Approximate values: calculated results with some random noise added.

When substitutional Be on the Al or Ga site at the Al0.25Ga0.75As/GaAs(001) heterointerface (areal density 1.56 × 10¹⁴ cm⁻²) is treated with approximate HSE06, the impurity energy difference (Al0.25Ga0.75As bulk minus GaAs bulk) is about 0.1 eV.
Within approximate r²SCAN, the segregation energy E_seg from the In0.5Ga0.5As interior for substitutional Sc on the Ga or In site at the In0.5Ga0.5As/InP(001) heterointerface (areal density 1.43 × 10¹⁴ cm⁻²) comes to about -0.2 eV.
For Fm-3m Ni(100) on Cmc21 Bi2SiO5(100) (remark: this method failed a lab check: a barrier's change between two metals on one substrate), the Schottky barrier Φ_n at the approximate r2SCAN+rVV10 with HSE06 band edges level of theory is about 1.00 eV.
The entry for GaAs0.375Sb0.625/Al0.9375Ga0.0625As0.5Sb0.5 on InAs0.3125P0.6875(110) records the approximate HSE06 + spin-orbit coupling CBM of Al0.9375Ga0.0625As0.5Sb0.5 relative to GaAs0.375Sb0.625 as about 0.7 eV.
